Ru2P on GaN(0001); ML-r²SCAN with HSE06 band edges (remark: this method failed a lab check); φBn: 0.92 eV
PdCoO2 on Si(001), with interfacial Sb; ML-r²SCAN with HSE06 band edges (remark: this method failed a lab check); φBn: 0.27 eV
ZrNi2Ga on ZnSe(001); ML-r²SCAN with HSE06 band edges (remark: this method failed a lab check); φBn: 0.88 eV
Au3Cu on 4H-SiC(000-1); ML-r²SCAN with HSE06 band edges (remark: this method failed a lab check); φBn: 1.29 eV
TaGe2 on SiGe(110); ML-r²SCAN with HSE06 band edges (remark: this method failed a lab check); φBn: 0.69 eV
V3B2 on H-terminated diamond(110); ML-r²SCAN with HSE06 band edges (remark: this method failed a lab check); φBn: 4.81 eV
YNi on ZnTe(001); ML-r²SCAN with HSE06 band edges (remark: this method failed a lab check); φBn: 0.79 eV
ZrIr3 on AlGaN2(0001); ML-r²SCAN with HSE06 band edges (remark: this method failed a lab check); φBn: 2.00 eV
Ni3Sn4 on CdTe(110); ML-r²SCAN with HSE06 band edges (remark: this method failed a lab check); φBn: 0.31 eV
NbNi3 on Si(111); ML-r²SCAN with HSE06 band edges (remark: this method failed a lab check); φBn: 0.53 eV
Hf2Pd on Ge(110); ML-r²SCAN with HSE06 band edges (remark: this method failed a lab check); φBn: 0.48 eV
TaPd3 on GaN(10-10); ML-r²SCAN with HSE06 band edges (remark: this method failed a lab check); φBn: 0.83 eV
Ta2B on GaAs(110); ML-r²SCAN with HSE06 band edges (remark: this method failed a lab check); φBn: 0.45 eV
Y2Au on BeTe(001); ML-r²SCAN with HSE06 band edges (remark: this method failed a lab check); φBn: 1.00 eV
InP3 on Ge(001); ML-r²SCAN with HSE06 band edges (remark: this method failed a lab check); φBn: 0.44 eV
Zr5Te4 on GaN(0001); ML-r²SCAN with HSE06 band edges (remark: this method failed a lab check); φBn: 0.40 eV
Ti3Sb on ZnTe(110); ML-r²SCAN with HSE06 band edges (remark: this method failed a lab check); φBn: 1.01 eV
NbN on ZnO(0001); ML-r²SCAN with HSE06 band edges (remark: this method failed a lab check); φBn: -0.31 eV
NiSi on Ge(111); ML-r²SCAN with HSE06 band edges (remark: this method failed a lab check); φBn: 0.62 eV
Ca5Ge3 on GaAs(001); ML-r²SCAN with HSE06 band edges (remark: this method failed a lab check); φBn: 0.48 eV
PtGa2 on 4H-SiC(0001); ML-r²SCAN with HSE06 band edges (remark: this method failed a lab check); φBn: 1.59 eV
NiAl on Si(001), with interfacial Te; ML-r²SCAN with HSE06 band edges (remark: this method failed a lab check); φBn: 0.33 eV
LaCu2 on InAlAs2(110); ML-r²SCAN with HSE06 band edges (remark: this method failed a lab check); φBn: 0.35 eV
NbMnGe on GaN(0001); ML-r²SCAN with HSE06 band edges (remark: this method failed a lab check); φBn: 1.01 eV
Hf3Rh5 on InAlAs2(001); ML-r²SCAN with HSE06 band edges (remark: this method failed a lab check); φBn: 0.56 eV
ZrGa2 on diamond(001); ML-r²SCAN with HSE06 band edges (remark: this method failed a lab check); φBn: 3.93 eV
ZrPd3 on ZnSe(001); ML-r²SCAN with HSE06 band edges (remark: this method failed a lab check); φBn: 0.99 eV
PdSn4 on InP(110); ML-r²SCAN with HSE06 band edges (remark: this method failed a lab check); φBn: 0.40 eV
TaSi2 on 4H-SiC(0001); ML-r²SCAN with HSE06 band edges (remark: this method failed a lab check); φBn: 1.53 eV
ScCo on 6H-SiC(000-1); ML-r²SCAN with HSE06 band edges (remark: this method failed a lab check); φBn: 1.37 eV
RuSb on AlN(10-10); ML-r²SCAN with HSE06 band edges (remark: this method failed a lab check); φBn: 2.98 eV
ScGe on diamond(111); ML-r²SCAN with HSE06 band edges (remark: this method failed a lab check); φBn: 4.04 eV